Surrogate-model predictions for real and hypothetical materials.

Y4MnSi2Tc6Ir4 [Cmmm, #65]
functional: ML-r²SCAN, quasi-harmonic to first order
mean linear thermal expansion coefficient at 300 K from r2SCAN: 7.4 ×10⁻⁶ K⁻¹